Learned estimates of DFT results for real and hypothetical materials

We ran ML-r2SCAN on Mg2IrPt (Pmn21) and found that its interband ε2 (0.75 eV) is 35.0.